## orthorhombic CaBi3O6 in Pbca, #61
ML-r2SCAN+rVV10 results
plasma frequency: 1.26 eV

## monoclinic Sr2Ag3Zn2 in C2/m, #12
ML-r2SCAN results
plasma frequency: 4.50 eV

## tetragonal Ca4PdY3 in P4/mmm, #123
ML-r2SCAN results
plasma frequency: 2.37 eV

## Y7ZrSn2Ir4 in P3m1
ML-r2SCAN results
plasma frequency: 2.41 eV

## La2Ni3PdGe4 in P1
ML-r2SCAN results
plasma frequency: 3.98 eV

## Ti4MnFe5 in P4/mmm
ML-r2SCAN results
plasma frequency: 3.51 eV

## tetragonal Tm10NiSb5 in I422, #97
ML-r2SCAN results
plasma frequency: 1.94 eV

## orthorhombic SrLa3YSn2Pd4 in Cmcm, #63
ML-r2SCAN results
plasma frequency: 2.05 eV

## tetragonal CaCuGa2Nb in I-4m2, #119
ML-r2SCAN results
plasma frequency: 3.25 eV

## monoclinic Ti4VN5 in C2/m, #12
ML-r2SCAN results
plasma frequency: 3.58 eV

## trigonal ZrLa5Au6 in P3m1, #156
ML-r2SCAN results
plasma frequency: 2.88 eV

## monoclinic La10GaSi5 in C2, #5
ML-r2SCAN results
plasma frequency: 1.36 eV

## tetragonal Ti2NiSnNb in P4/mmm, #123
ML-r2SCAN results
plasma frequency: 2.93 eV

## monoclinic Sr3Ca9Cu8Ag16 in C2/m, #12
ML-r2SCAN results
plasma frequency: 3.95 eV

## tetragonal CaCuZnIn2 in I-4m2, #119
ML-r2SCAN results
plasma frequency: 6.36 eV

## orthorhombic NiGeTe in Pca2_1, #29
ML-r2SCAN results
plasma frequency: 1.68 eV

## orthorhombic CaLaGe3 in Pmc2_1, #26
ML-r2SCAN results
plasma frequency: 2.64 eV

## trigonal Ho2Ni2In in P3m1, #156
ML-r2SCAN, from the Fermi surface results
mean plasma frequency: 3.73 eV

## monoclinic CuPt3O6 in C2/m, #12
ML-r2SCAN+U results
plasma frequency: 1.67 eV

## orthorhombic Ca4Pd3Cu in Pmm2, #25
ML-r2SCAN results
plasma frequency: 3.84 eV

## orthorhombic SrAg5Al7 in Imm2, #44
ML-r2SCAN results
plasma frequency: 4.66 eV

## ThMnSb5IrPd7 in Pmn21
ML-r2SCAN results
plasma frequency: 2.88 eV

## cubic MgGa3 in Pm-3m, #221
ML-r2SCAN, from the Fermi surface results
mean plasma frequency: 9.90 eV

## orthorhombic Pr2CoC in Cmcm, #63
ML-r2SCAN results
plasma frequency: 2.02 eV